Surrogate-model predictions

When the complex formed by carbon-site gallium and silicon-site vanadium in 4H-silicon carbide is calculated with ML-predicted HSE06 hybrid DFT, the E_b (p-type limit, E_F = E_v, positive = bound) is 0.6 eV.
We ran surrogate HSE06 hybrid DFT on an arsenic–lithium defect pair (As_O–Li_Hf) in monoclinic hafnia and found that its E_b (As_O[1+] + Li_Hf[3-] ⇌ (As_O-Li_Hf)[2-], positive = bound) is 2.16 eV.